# Surrogate-model predictions for materials that may not exist (not simulated directly)

Task: estimate the ML-r2SCAN+rVV10 result for a-Al2O3-WO3-ZrO2-Ta2O5 (molar ratio 48.8:23.6:18.9:8.7) (remark: a learned potential made the glass).
Answer: Young's modulus 113 GPa

Task: estimate the ML-DFT-r2SCAN result for a (001) slab of Au3BiAg4InMg3Ba8 [P1, triclinic].
Answer: surface energy σ 0.42 J/m²

Q: What does ML-r2SCAN+U+rVV10 give for a (31-1) slab of Cr9O23F8 [Cm, monoclinic]?
A: The surface energy σ is 0.19 J/m².

Q: What does ML-DFT-r2SCAN give for the Ni(Te) alloy at 450 K?
A: The free energy change per solute atom on segregation from the bulk to grain boundaries is -0.94 eV.

Q: What does ML-r2SCAN+rVV10 with HSE06 band edges give for P63/mmc WS2(0001) on Pbam Bi2Al4O9(010)?
A: The valence band offset Ev(WS2) − Ev(Bi2Al4O9) is 1.04 eV.

Task: estimate the ML-DFT-r2SCAN result for the NbSi3/a-HfO2 interface, interfacial oxygen 7 nm⁻² (remark: a learned potential made the glass; this method failed a lab check).
Answer: effective work function of the metal on the dielectric 3.95 eV

Q: What does ML-DFT-r2SCAN give for the (011) surface of Sr2Nb2O7 [P21]?
A: The ionisation energy is 5.98 eV.

Q: What does ML-DFT-r2SCAN give for a-SiO2/(Dy,Y)Ox/a-HfO2 (Dy:Y = 75:25 in the interlayer) (remark: a learned potential made the glass; this method failed a lab check; the HfO2 is largely crystalline)?
A: The change in threshold voltage is -0.388 V.

Q: What does ML-HSE06 + spin-orbit coupling give for InP1−xSbx (x = 0.25)/InxGa1−xP (x = 0.9375), (110) orientation, at the in-plane lattice constant of GaAs (remark: this method failed a lab check)?
A: The valence band offset Ev(InP0.75Sb0.25) − Ev(In0.9375Ga0.0625P) is 0.72 eV.

Q: What does ML-DFT-r2SCAN give for TaNa3CsN3O12 [P-1, triclinic]?
A: The hole mass is 27.5 m₀.

Q: What does ML-DFT-r2SCAN give for a-B2O3-Al2O3-P2O5 (molar ratio 49:31:20) (remark: a learned potential made the glass)?
A: The zero-frequency dielectric constant is 4.38.

Q: What does ML-DFT-r2SCAN give for zinc orthosilicate [Pnma, orthorhombic]?
A: The optical dielectric constant calculated with r2SCAN is 2.98.

Q: What does ML-r2SCAN with HSE06 band edges give for substitutional Al on the Zn site in CaZn(CO3)(OH) [Pmn2_1, orthorhombic] (remark: further charges may be stable)?
A: The charge-state transition level (+/0) referenced to the VBM is 4.30 eV.

Task: estimate the ML-DFT-r2SCAN result for the interface between AuIn2 and gallium nitride (10-10).
Answer: interface energy 1.54 J/m²

Q: What does ML-r2SCAN+rVV10 give for a (110) slab of Sn3SrBa4O12 [Im-3m, cubic]?
A: The surface energy σ is 1.05 J/m².

Q: What does ML-DFT-r2SCAN give for a (001) slab of Ga12Ba [I4/mmm, tetragonal]?
A: The surface energy σ is 0.52 J/m².

Q: What does ML-DFT-r2SCAN give for a-Al2O3-Y2O3-La2O3 (molar ratio 66:23:11) (remark: a learned potential made the glass)?
A: The zero-frequency dielectric constant is 12.7.

Q: What does ML-r2SCAN+rVV10 give for praseodymium oxychloride (001) (P4/nmm) on a calcium oxide (100) (Fm-3m) substrate, lattice match 2 (remark: this method failed a lab check)?
A: The ideal work of separation (W_sep) is 0.32 J/m².

Task: estimate the ML-DFT-r2SCAN result for Fe6ZrNi [R-3m, rhombohedral].
Answer: formation energy from the elements -0.03 eV atom⁻¹

Q: What does ML-r2SCAN+rVV10 with HSE06 band edges give for a copper(100) (Fm-3m) contact on BiAlO3(11-20) (R3c) (remark: this method failed a lab check)?
A: The n-type Schottky barrier is 0.96 eV.

Task: estimate the ML-DFT-r2SCAN result for In3Ti2 [Cmcm, orthorhombic].
Answer: electron-phonon resistivity at 300 K 57 micro-ohm cm

Q: What does ML-r2SCAN with HSE06 band edges give for the O self-interstitial in lead(II) zirconate [R-3, rhombohedral] (remark: further charges may be stable)?
A: The charge-state transition level (+/0) referenced to the VBM is 0.43 eV.

Task: estimate the ML-DFT-r2SCAN result for a (100) slab of Cu4La4O4SeS3 [P4mm, tetragonal].
Answer: ionisation energy 3.64 eV

Task: estimate the ML-HSE06 + spin-orbit coupling result for Al0.5Ga0.5As0.0625P0.9375/In0.3125Ga0.6875As0.8125P0.1875, (001) orientation, at the in-plane lattice constant of GaAs (remark: this method failed a lab check).
Answer: conduction band offset Ec(In0.3125Ga0.6875As0.8125P0.1875) − Ec(Al0.5Ga0.5As0.0625P0.9375) -0.11 eV